Machine-learning estimates, not calculations

- cubic CsPbF$_{3}$(100) deposited on rhombohedral AlF$_{3}$(01$\bar{1}$2): ML-r2SCAN+rVV10 interface separation energy 1.4 J m-2
- Bi₂MgO₆(100) [P4₂/mnm] deposited on BaNiO₃(11-20) [P6₃/mmc]: ML-r2SCAN+rVV10 interface separation energy 1.4 J m-2